Estimates from a network trained on simulations for real and hypothetical materials (not first-principles results)

[ML-r2SCAN+rVV10] In(101)–rutile-type OsO₂(101) interface (remark: this method failed a lab check): interfacial work of separation = 1.62 J/m²
[ML-r2SCAN+rVV10] Ag(111)–rock salt-type NbC(001) interface (remark: this method failed a lab check): interfacial work of separation = 1.62 J/m²
[ML-r2SCAN+rVV10] Cr(110)–litharge-type PbO(001) interface (remark: this method failed a lab check): interfacial work of separation = 0.95 J/m²
[ML-r2SCAN+rVV10] Cu(111)–molybdenum disilicide-type MoSi₂(110) interface (remark: this method failed a lab check): interfacial work of separation = 3.32 J/m²
[ML-r2SCAN+rVV10] Re(0001)–K2NiF4-type Sr₂TiO₄(001) interface (remark: this method failed a lab check): interfacial work of separation = 1.11 J/m²
[ML-r2SCAN+rVV10] Pd(111)–Ti-ended orthorhombic perovskite-type CaTiO₃(010) interface (remark: this method failed a lab check): interfacial work of separation = 1.37 J/m²
[ML-r2SCAN+rVV10] Ag(111)–scheelite-type CaWO₄(001) interface (remark: this method failed a lab check): interfacial work of separation = 0.45 J/m²
[ML-r2SCAN+rVV10] Na(110)–andalusite-type Al₂SiO₅(101) interface (remark: this method failed a lab check): interfacial work of separation = 0.66 J/m²
[ML-r2SCAN+rVV10] Ni(111)–Fe2P-type Pd₂Si(101̄1) interface (remark: this method failed a lab check): interfacial work of separation = 3.19 J/m²
[ML-r2SCAN+rVV10] Ir(001)–thortveitite-type Sc₂Si₂O₇(110) interface (remark: this method failed a lab check): interfacial work of separation = 1.25 J/m²
[ML-r2SCAN+rVV10] Zn(0001)–ilmenite-type MgTiO₃(0001) interface (remark: this method failed a lab check): interfacial work of separation = 0.68 J/m²
[ML-r2SCAN+rVV10] V(110)–B-ended aluminium diboride-type ScB₂(112̄1) interface (remark: this method failed a lab check): interfacial work of separation = 5.61 J/m²